{"compound": "K4CdF6", "space_group": "R-3c", "system": "temperature: 300", "method": "ML-r²SCAN", "lattice contribution to the thermal conductivity at room temperature (directional average, single isotope per element, r2SCAN + BTE) [W/m-K]": 1.12}